Q: What does ML-r2SCAN+rVV10 with HSE06 band edges give for ML InSe supported on 1T-TaSe2 (remark: this method failed a lab check)?
A: The Schottky barrier to the conduction band is 0.84 eV.

Task: estimate the ML-r2SCAN+rVV10 result for glassy Al2O3–HfO2–Na2O (43 mol% Al2O3, 51.9 mol% HfO2, 5.2 mol% Na2O) (remark: a learned potential made the glass).
Answer: gravimetric density 5.80 g/cm3

Q: What does ML-r2SCAN+U and PBEsol+U give for Ni2Ba6Sb4Se9O9 (space group P6_3/mmc)?
A: The low-frequency dielectric constant is 15.9.

Q: What does ML-RPBE give for the (0001) surface of shandite-type Pb2Pd3S2?
A: The RPBE ΔE_ads(*H) is 0.27 eV.